Calculated results with some random noise added

Within approximate HSE06, one B atom in place of a host Ga atom with a single Sn atom replacing Ga as its nearest neighbour in wurtzite GaN is found to have a binding energy (positive if they attract) (between neutral defects) of 0.3 eV. Within approximate HSE06, a complex of a Pt atom occupying a Si site and Se replacing a Si atom in silicon is found to have a binding energy of the pair in charge state +1 of 1.3 eV.